Output of a DFT surrogate for possibly hypothetical materials (not calculations).

With ML-r²SCAN, we obtain for the point defect V_O^0 in barium nickel oxide BaNiO2 (space group Pnma, #62) (μ_O at the O-rich limit) a formation energy of 3.84 eV.

Calculations on the point defect V_Mg^0 in magnesium scandium selenide Mg2Sc2Se5 (space group C2/m, #12) (μ_Mg at the Mg-rich limit) with ML-r2SCAN+rVV10 yield a formation energy of 4.54 eV.

With ML-r²SCAN, we obtain for a neutral Hf vacancy in Hf4Cd2AgPd (space group P3) (Hf-rich) a formation energy of 1.89 eV.

Calculations on the point defect V_Sb^0 in ordered LaSb0.5As0.5 (space group P-4m2, #115) (μ_Sb at the Sb-rich limit) with ML-r2SCAN+rVV10 yield a formation energy of 2.92 eV.

Calculations on the point defect V_Y^0 in yttrium germanide Y2Ge (space group Amm2, #38) (μ_Y at the Y-rich limit) with ML-r²SCAN yield a formation energy of 2.01 eV.

With ML-r²SCAN, we obtain for a neutral Sn vacancy in HfNiRhSn (space group F-43m) (Sn-rich) a formation energy of 1.79 eV.

With ML-r²SCAN, we obtain for the point defect V_Cu^0 in sodium copper gallium telluride NaCuGa2Te4 (space group I-4, #82) (μ_Cu at the Cu-rich limit) a formation energy of 0.18 eV.

Calculations on the point defect V_N^0 in calcium iridium copper nitride Ca2IrCuN (space group P4/mmm, #123) (μ_N at the N-rich limit) with ML-r²SCAN yield a formation energy of 3.00 eV.

With ML-r2SCAN+rVV10, we obtain for a neutral H vacancy in SnC2O4·2H2O (space group P21/c) (H-rich) a formation energy of 2.43 eV.

Calculations on the point defect V_Zn^0 in intermetallic MnPt9Zn2 (space group P4/mmm, #123) (μ_Zn at the Zn-rich limit) with ML-r²SCAN yield a formation energy of 2.23 eV.

Calculations on a neutral S vacancy in BePtS2 (space group P42/mmc) (S-rich) with ML-r²SCAN yield a formation energy of 3.42 eV.

With ML-r²SCAN, we obtain for a neutral Lu vacancy in LuBO2Se (space group Cmc21) (Lu-rich) a formation energy of 9.93 eV.

With ML-r²SCAN, we obtain for a neutral N vacancy in NiON (space group R3m) (N-rich) a formation energy of 0.85 eV.

Calculations on the point defect V_Nb^0 in lanthanum titanium niobium oxide LaTiNbO6 (space group P3, #143) (μ_Nb at the Nb-rich limit) with ML-r²SCAN yield a formation energy of 14.38 eV.

Calculations on the point defect V_S^0 in ordered Mg0.5Cd0.5S (space group P3m1, #156) (μ_S at the S-rich limit) with ML-r²SCAN yield a formation energy of 3.14 eV.

With ML-r²SCAN, we obtain for the point defect V_O^0 in scheelite-type lanthanum arsenate (μ_O at the O-rich limit) a formation energy of 2.82 eV.

Calculations on the point defect V_Y^0 in intermetallic Y2RhPt (space group Amm2, #38) (μ_Y at the Y-rich limit) with ML-r²SCAN yield a formation energy of 3.95 eV.

With ML-r²SCAN, we obtain for the point defect V_Sc^0 in intermetallic ScInAg (space group P-62m, #189) (μ_Sc at the Sc-rich limit) a formation energy of 2.14 eV.

Calculations on the point defect V_Se^0 in Al3SbTe2Se (space group Cmc2_1, #36) (μ_Se at the Se-rich limit) with ML-r2SCAN+rVV10 yield a formation energy of 3.41 eV.

With ML-r²SCAN, we obtain for a neutral Mg vacancy in Sc4MgO (space group C2/c) (Mg-rich) a formation energy of 1.76 eV.

With ML-r²SCAN, we obtain for the point defect V_O^0 in CsZn4(BiO3)3 (space group P2/c, #13) (μ_O at the O-rich limit) a formation energy of 3.32 eV.

Calculations on the point defect V_Ru^0 in intermetallic CuLi2Ru3 (space group P-6m2, #187) (μ_Ru at the Ru-rich limit) with ML-r²SCAN yield a formation energy of 1.35 eV.

With ML-r²SCAN, we obtain for the point defect v_Co^0 in intermetallic Co2VAl (space group Fm-3m, #225) (μ_Co at the Co-rich limit) a formation energy of 1.92 eV.

With ML-r²SCAN, we obtain for the point defect V_O^0 in Na3ScB3Te3PO19 (space group P2_1, #4) (μ_O at the O-rich limit) a formation energy of 2.09 eV.

With ML-r²SCAN, we obtain for the point defect V_N^0 in sodium tantalum tungsten nitride NaTaW2N4 (space group P6_3/mmc, #194) (μ_N at the N-rich limit) a formation energy of 2.38 eV.

With ML-r2SCAN+rVV10, we obtain for the point defect V_Bi^0 in Bi2OS2 (space group P4/nmm, #129) (μ_Bi at the Bi-rich limit) a formation energy of 2.84 eV.

With ML-r²SCAN, we obtain for the point defect V_Ge^0 in Ca2Ge5N8 (space group Pmn2_1, #31) (μ_Ge at the Ge-rich limit) a formation energy of 5.15 eV.

With ML-r2SCAN+rVV10, we obtain for the point defect V_O^0 in dysprosium molybdenum oxide Dy6MoO12 (space group R-3, #148) (μ_O at the O-rich limit) a formation energy of 4.75 eV.

With ML-r²SCAN, we obtain for the point defect V_N^0 in BeCN2 (space group P-1, #2) (μ_N at the N-rich limit) a formation energy of 3.08 eV.

With ML-r²SCAN, we obtain for the point defect V_Y^0 in Y2Al7InSi3C (space group P4/mmm, #123) (μ_Y at the Y-rich limit) a formation energy of 2.61 eV.

With ML-r²SCAN, we obtain for the point defect V_Sn^0 in Sn8ON7 (space group Fm-3m, #225) (μ_Sn at the Sn-rich limit) a formation energy of -0.02 eV.

With ML-r²SCAN, we obtain for the point defect V_Ti^0 in intermetallic Ti3Mn2Pt (space group P4/mmm, #123) (μ_Ti at the Ti-rich limit) a formation energy of 2.55 eV.